Estimates, from a fitted model

# ML-estimated fundamental band gap [eV]; ML-estimated total thermal conductivity [W/(m K)]
InP<sub>0.94</sub>Sb<sub>0.06</sub>, 1.2, 19.3
O<sub>0.9</sub>Te<sub>0.1</sub>, 3.1, 2.80
YAs<sub>2</sub>O<sub>4</sub>Cl, 3.4, 2.36
Sr<sub>2.88</sub>Mg<sub>0.12</sub>Ti<sub>2</sub>O<sub>5</sub>F<sub>4</sub> [#139], 3.5, 2.13
Bi<sub>0.14</sub>Sc<sub>1.86</sub>Te<sub>3</sub>, 0.52, 1.41
Ga2GeSe3, 1.8, 2.83
SrYbTlTe<sub>3</sub>, 1.2, 0.74
Lu<sub>0.1</sub>Tb<sub>0.9</sub>VO<sub>4</sub>, 3.6, 7.3
NaCdCO<sub>3</sub>F, 5.3, 2.05
CdZnGe2P4, 2.0, 10.4
Rb<sub>2</sub>Ge(AsS<sub>3</sub>)<sub>2</sub>, 2.2, 0.92
Al<sub>2</sub>FeS<sub>3.36</sub>Se<sub>0.64</sub>, 1.9, 2.29
KAlS2, 4.5, 2.34
K<sub>2</sub>Cd<sub>0.3</sub>Mn<sub>2.7</sub>S<sub>4</sub>, 2.3, 1.64
SnZn<sub>2</sub>Te<sub>3</sub>, 1.0, 1.42
Zn0.95Ni0.05O [P63mc], 3.3, 18.7